Estimated by a model fitted to DFT

surrogate HSE06 gives one Co atom in an interstitial position and the V_O defect on neighbouring sites in monoclinic HfO2 a fixed-charge binding energy for v_O(0) + Co_i(0) → v_O–Co_i(0) of 0.98 eV.
surrogate HSE06 predicts that a nearest-neighbor pair of a Sn atom occupying an Al site and Mo in place of one Al atom in w-AlN has a binding energy (positive if they attract) (Mo_Al(0) + Sn_Al(-1) → Mo_Al–Sn_Al(-1)) of 0.83 eV.
ML-predicted HSE06 predicts that Al on Zr's site next to As on Zr's site in HfZrO4 in Pc (an ordered alloy) has a binding energy (positive if they attract) (Al_Zr(0) + As_Zr(+1) → Al_Zr–As_Zr(+1)) of 0.4 eV.
ML-estimated HSE06 predicts that the 1NN complex of N on the C sublattice with the Be interstitial in 4H-SiC has a fixed-charge binding energy for N_C(+1) + Be_i(+2) → N_C–Be_i(+3) of -1.11 eV.
ML-HSE06 predicts that the nearest-neighbour configuration of Fe occupying one Ga site and the P_Ga substitutional defect in wurtzite GaN has a fixed-charge binding energy for Fe_Ga(0) + P_Ga(+2) → Fe_Ga–P_Ga(+2) of 0.06 eV.
ML-HSE06 predicts that the Cr_i-N_i complex in monoclinic ZrO2 in P21/c has an association energy for Cr_i(0) + N_i(-2) → Cr_i–N_i(-2) of 0.57 eV.
ML-predicted HSE06 gives Zn occupying one Ga site with the Na-on-Ga substitution as its nearest neighbour in β-Ga2O3 in C2/m a fixed-charge binding energy (q = 0) of 0.75 eV.
estimated HSE06 predicts that the As_Si-Na_i complex in diamond cubic Si in Fd-3m has a pair binding energy for a Fermi level at mid-gap of -0.46 eV.
surrogate HSE06 predicts that the C_i defect and the Zn-on-Ga substitution on neighbouring sites in cubic GaAs has a binding energy (positive if they attract) (Fermi level at the conduction band's bottom) of -0.01 eV.
estimated HSE06 gives Se at an O site next to Ti in place of one Al atom in corundum (Al2O3) a binding energy (positive if they attract) (Se_O(0) + Ti_Al(+1) → Se_O–Ti_Al(+1)) of 0.41 eV.